Neural-network predictions for real and hypothetical materials

When amorphous Si55Mg38Zr7 oxide is calculated with ML-r²SCAN with HSE06's shift (remark: a learned potential made the glass; this method failed a lab check), the predicted Tauc gap is 5.85 eV. We ran ML-r²SCAN with HSE06 band edges on a film of Sc3CoC4 on InAlAs2(001) (remark: this method failed a lab check) and found that its electron barrier is 0.33 eV. We ran ML-r2SCAN on the (113) surface of SrMg2Ir2B [P4/mmm] and found that its work function is 3.44 eV. We ran ML-r²SCAN+rVV10 with HSE06 band edges on orthorhombic GeSe(100) with a tetragonal Bi2O2Te(103) overlayer and found that its valence offset (film less substrate) is -0.05 eV. We ran ML-r²SCAN with hybrid band edges on an a-Al0.6Hf0.4O1.7/single-layer WS2 stack (remark: a learned potential made the glass; this method failed a lab check) and found that its electron barrier is 1.96 eV. We ran ML-r²SCAN+rVV10 on P4/nmm BiOF(001) on P-4m2 Si3Ge(112) [diamond structure (110)] (remark: this method failed a lab check) and found that its work of separation is 0.88 J/m². When cubic BN(100) with a face-centered cubic Ag(100) overlayer is calculated with ML-r²SCAN+rVV10 with HSE06 band edges (remark: this method failed a lab check), the electron barrier is 3.16 eV. When the potassium hexabromohafnate(111) surface [Fm-3m] is calculated with ML-r²SCAN+rVV10, the surface energy is 0.15 J/m2. When a film of Tm on AlGaSb2(001) is calculated with ML-r2SCAN, the interface energy is -2.05 J/m². We ran ML-r²SCAN+rVV10 on vacancy-ordered double perovskite Rb2TiI6 and found that its predicted band gap is 0.97 eV. When a Ni_Sc center in Sc2MnS4 [Pnma] is calculated with ML-DD-RSH-CAM (remark: further charges may be stable), the transition level above valence band (0/-1) is 0.58 eV. We ran ML-r2SCAN on Nb3Co2Sb2 [I4/mmm] and found that its bulk modulus is 57 GPa.